ML estimates

Task: estimate the ML-r2SCAN+D3 result for amorphous Se0.71Ge0.11S0.09Ga0.09 (remark: a learned potential made the glass).
Answer: predicted band gap (tail states excluded) 1.55 eV

Task: estimate the ML-r2SCAN result for GaRbPo2 (C2/c, monoclinic) (remark: without LO-TO splitting).
Answer: highest phonon wavenumber at q = 0 (without LO–TO splitting) 200 1/cm

Q: What does ML-r2SCAN+U give for Sr3Ca6Y2FeCo3O18 (R-3)?
A: The electron effective mass is 22.9 m0.

Task: estimate the ML-r2SCAN+U result for V2Cs3Br9 (Fdd2, orthorhombic).
Answer: electron effective mass 13.5 m0